Output of a DFT surrogate for materials that may not exist:

ML-r2SCAN run on ordered AgAu3Sn0.5Si0.5 (R-3m, rhombohedral) finished: resistivity × MFP, worst axis = 17.2 ×10⁻¹⁶ Ω m²